# ML estimates (not simulated directly)

With ML-r²SCAN+rVV10 with HSE06 band edges, we obtain for Ir(111) on CaWO4(112) (scheelite structure) an electron barrier of 1.91 eV.

Calculations on Ni2PSe2O2 (P2/m) with ML-PBEsol+U yield an electronic permittivity of 8.3.

Calculations on the Y-Ir-Cu compound Y₆IrCu₅ (Cmmm, no. 65) with ML-DFT (r2SCAN) yield a shear modulus of 36.3 GPa.

Calculations on amorphous As80La20 oxynitride with 22% N with an ML model of a learned potential yield a density of 4.58 g/cm³.

Calculations on a Ti₂GaC(0001)/KSmS₂(0001) Schottky contact with ML-r²SCAN+rVV10 with HSE06 band edges (remark: this method failed a lab check; 4f levels left out) yield an electron barrier of 2.84 eV.

Calculations on S on W's site in Sn4MoW3S16 (Pc) with ML-hybrid DFT (HSE06) (remark: further charges may be stable) yield a transition level above valence band (0/-1) of 0.73 eV.

With ML-DFT (r2SCAN), we obtain for L10 MgIn(101) a work function of 3.86 eV.

With ML-r²SCAN+rVV10, we obtain for indium(101) on a vanadium carbide (001) substrate (remark: this method failed a lab check) a work of separation of 1.22 J/m².